Surrogate-model predictions

When LiI (100) [Fm-3m] with a CuAl (001) [C2/m] overlayer is calculated with ML-estimated r²SCAN+rVV10 (remark: this method failed a lab check: work of separation), the ideal work of separation is 0.63 J m-2.
We ran ML-estimated r²SCAN+rVV10 on Ag (111) [Fm-3m] with a Nb<sub>3</sub>Sn (111) [Pm-3n] overlayer and found that its ideal work of separation is 2.38 J m-2.
We ran ML-estimated r²SCAN+rVV10 on SrPd<sub>2</sub> (110) [Fd-3m] with a Nb (110) [Im-3m] overlayer and found that its ideal work of separation is 3.24 J m-2.
When I41/a NbO2(100) on R-3m CuInO2(01-12) is calculated with ML-estimated r²SCAN+rVV10, the ideal work of separation is 1.1 J m-2.